Surrogate-model predictions for possibly hypothetical materials (not first-principles results).

Task: estimate the ML-r2SCAN+rVV10 with HSE06 band edges result for Im-3 IrAs3(110) on I-42d CuInS2(101), fit 2.
Answer: valence band discontinuity ΔEv (positive if higher in the film) 1.09 eV

Task: estimate the ML-r2SCAN+rVV10 with HSE06 band edges result for a film of tetragonal TlSe (110) on SiC (110) (F-43m).
Answer: valence band discontinuity ΔEv (positive if higher in the film) 1.17 eV

Q: What does ML-r2SCAN+rVV10 with HSE06 band edges give for R-3m YOF(0001) on P212121 BaSiO3(001)?
A: The valence band discontinuity ΔEv (positive if higher in the film) is -0.11 eV.

Task: estimate the ML-r2SCAN+rVV10 with HSE06 band edges result for a film of tetragonal CdSnP2 (100) on cubic BaTe (100), fit 2.
Answer: valence band discontinuity ΔEv (positive if higher in the film) 0.34 eV

Q: What does ML-r2SCAN+rVV10 with HSE06 band edges give for a film of orthorhombic Bi2TeO6 (010) on trigonal CaZn2P2 (0001)?
A: The valence band discontinuity ΔEv (positive if higher in the film) is -2.24 eV.

Task: estimate the ML-r2SCAN+rVV10 with HSE06 band edges result for a film of cubic Rb3AuO (100) on cubic Ge (110).
Answer: valence band discontinuity ΔEv (positive if higher in the film) -0.98 eV

Q: What does ML-r2SCAN+rVV10 with HSE06 band edges give for a film of cubic LaN (100) on tetragonal CuGaSe2 (110), fit 2?
A: The valence band discontinuity ΔEv (positive if higher in the film) is -0.10 eV.

Task: estimate the ML-r2SCAN+rVV10 with HSE06 band edges result for a film of triclinic HfZrO4 (101) [baddeleyite (-101)] on rhombohedral RbYS2 (10-14), fit 2.
Answer: valence band discontinuity ΔEv (positive if higher in the film) -1.68 eV

Task: estimate the ML-r2SCAN+rVV10 with HSE06 band edges result for a film of tetragonal Ga2AsP (001) [zincblende (100)] on monoclinic Bi2O3 (10-1).
Answer: valence band discontinuity ΔEv (positive if higher in the film) 1.64 eV

Q: What does ML-r2SCAN+rVV10 with HSE06 band edges give for Pnma Sr3SiO(010) on Pnma Cd2GeAs4(101), fit 2?
A: The valence band discontinuity ΔEv (positive if higher in the film) is 0.44 eV.

Q: What does ML-r2SCAN+rVV10 with HSE06 band edges give for a film of trigonal BeF2 (10-10) on α-CaF2 (111)?
A: The valence band discontinuity ΔEv (positive if higher in the film) is -1.15 eV.

Q: What does ML-r2SCAN+rVV10 with HSE06 band edges give for a film of cubic Li2S (111) on rhombohedral LaAlO3 (0001)?
A: The valence band discontinuity ΔEv (positive if higher in the film) is 2.34 eV.

Task: estimate the ML-r2SCAN+rVV10 with HSE06 band edges result for a film of orthorhombic ZnGeN2 (010) on tetragonal SnO2 (100), fit 3.
Answer: valence band discontinuity ΔEv (positive if higher in the film) 1.35 eV

Q: What does ML-r2SCAN+rVV10 with HSE06 band edges give for a film of trigonal CaMg2N2 (0001) on cubic ZrOS (100)?
A: The valence band discontinuity ΔEv (positive if higher in the film) is 0.94 eV.

Q: What does ML-r2SCAN+rVV10 with HSE06 band edges give for P-3m1 Mg3Sb2(0001) on P42/mnm SnO2(100)?
A: The valence band discontinuity ΔEv (positive if higher in the film) is 3.61 eV.

Q: What does ML-r2SCAN+rVV10 with HSE06 band edges give for Fm-3m NaBr(110) on P-4m2 CdZnTe2(100) [zincblende (110)], fit 2?
A: The valence band discontinuity ΔEv (positive if higher in the film) is -2.51 eV.